Predictions of a model fitted to DFT for real and hypothetical materials (not simulated directly)

Calculations on La2GaTe [R-3m] with ML-r²SCAN yield a heat of formation of -1.18 eV atom⁻¹.
Calculations on the point defect Cl_O in orthorhombic RbOH·H2O [Cmc21] with ML-r2SCAN with HSE06 band edges (remark: further charges may be stable) yield a donor level (+/0) above E_v of 4.55 eV.
With ML-DD-RSH-CAM with spin-orbit coupling, we obtain for TiGe2O6 [P42/mnm] an estimated energy band gap of 4.27 eV.
Calculations on P6/mmm LaCu2 (0001) on Fm-3m SrSe (100) with ML-r2SCAN+rVV10 (remark: this method failed a lab check) yield a work of interfacial separation of 0.93 J m-2.
With ML-r2SCAN+rVV10, we obtain for monoclinic BaTi(AsO4)2 [C2/m] a heat of formation of -2.33 eV atom⁻¹.
Calculations on triclinic Pr4NS3I3 [P1] with ML-HSE06 yield an electronic part of the relative permittivity (ε_el) of 5.42.
Calculations on Hg7CdBiGa15O32 [R3m] with ML-HSE06 yield an estimated energy band gap of 1.92 eV.
Calculations on ML PbI2/Pb (110) with ML-r2SCAN+rVV10 with HSE06 band edges (remark: this method failed a lab check) yield an electron barrier height of -0.28 eV.
With ML-r2SCAN with HSE06 band edges, we obtain for the Si (111)–ErAu interface, with Sr segregated at the interface (remark: this method failed a lab check; 4f levels left out) an electron barrier height of 0.40 eV.
With ML-r2SCAN+rVV10, we obtain for amorphous Ge0.31Si0.11Se0.58 (remark: a learned potential made the glass) an energy of formation ΔE_f of -0.23 eV atom⁻¹.
Calculations on hexagonal Tb3CoGaS7 (10-11) [P63] with an ML model of the study of adsorption in HSE06+D4 (starting from r2SCAN+rVV10's structures) yield a HSE06-D4 adsorption energy of CO of -0.87 eV.
Calculations on Sr vacancy migration in orthorhombic SrGa2O4 [Pnma] (ion charge: 2, path: the easiest) with ML-r2SCAN on a learned potential's paths yield a barrier height for migration of 0.98 eV.
With ML-RPBE, we obtain for the (0001) surface of WIr3 [P63/mmc] a ΔE_N (RPBE) of -0.65 eV.
With ML-r2SCAN+rVV10, we obtain for cubic Mg3Sc2N4 (110) [I-43m] an E_vac − E_VBM of 3.76 eV.
With ML-r²SCAN, we obtain for orthorhombic NaY3Ni2Sn9 [Pmm2] a free-carrier plasma frequency of 3.82 eV.
With ML-r²SCAN, we obtain for the Ti_La + La_Ti antisite pair in triclinic LaTiO2N [P1] (charge: 0) an antisite pair formation energy (nearby sites) of 4.20 eV.
Calculations on tetragonal MgHg2CdTe4 [I-42m] with ML-r²SCAN yield an electronic part of the relative permittivity (ε_el) of 8.9.
With ML-r2SCAN with HSE06 band edges, we obtain for the ZnSe (110)–TiSe interface (remark: this method failed a lab check) an electron barrier height of 0.91 eV.
Calculations on triclinic Rb2AuGaCl6 [P1] with ML-r2SCAN+rVV10 yield an electron band mass of 0.82 m₀.
With ML-r²SCAN, we obtain for HoTiOs4 [P63mc] a bulk modulus K of 259 GPa.
With ML-HSE06 + spin-orbit coupling, we obtain for the InxAl1−xSb (x = 0.5)–InxGa1−xSb (x = 0.5) heterointerface, strained to In0.5Al0.5Sb (001) (remark: this method failed a lab check) a VBM of In0.5Al0.5Sb relative to In0.5Ga0.5Sb of -0.24 eV.
Calculations on F on O's site in Mg3Al14O24 [Cm] with ML-HSE06 (remark: further charges may be stable) yield a donor level (+/0) above E_v of 6.27 eV.
With ML-r2SCAN with HSE06 band edges, we obtain for the point defect Va_Sb in monoclinic Ba2SbO2SBr [P21/m] (growth conditions most conducive to defect formation) (remark: further charges may be stable) a defect formation energy with E_F halfway between the VBM and CBM of 2.32 eV.
With ML-r²SCAN, we obtain for Ba3Mg7As4 [C2/m] a free-carrier plasma frequency of 1.66 eV.
With ML-r²SCAN, we obtain for Pd3Pb on AlGaN2(0001) an interfacial energy γ of 1.31 J m-2.
With ML-r²SCAN, we obtain for Al and Ge on each other's sites in Mg3Al2Ge2 [Immm] (charge: 0) an antisite pair formation energy (nearby sites) of 0.62 eV.
Calculations on monoclinic La2In5Co5O19 [C2] with ML-r2SCAN+U yield a heat of formation of -1.82 eV atom⁻¹.
Calculations on the (001) surface of Ba13Ni4VO18 [P4/nmm] with ML-RPBE yield a ΔE_S (RPBE) of -1.21 eV.
With ML-r2SCAN+rVV10 with HSE06 band edges, we obtain for the I-42d CuInSe2 (101)/Fd-3m MgAl2O4 (100) interface a VBM of CuInSe2 relative to MgAl2O4 of 3.59 eV.
Calculations on Sr2PN3 [Cmce] with ML-HSE06 yield an estimated energy band gap of 3.47 eV.
With ML-r²SCAN, we obtain for an AuBa electrode on ZrO2 (remark: a learned potential made the glass) an unrelaxed W_sep of 2.09 J m-2.
With ML-r²SCAN, we obtain for orthorhombic YZr3Al2Au24 (201) [Pnma] a workfunction of 4.65 eV.